Surrogate-model predictions

{"compound": "LaOBr(001) (matlockite type)/La(111) interface", "method": "estimated r2SCAN+rVV10", "remark": "this method failed a lab check: a work of adhesion's change between two substrates", "reversible work per unit area to separate the interface into two free surfaces [J m⁻²]": 0.59}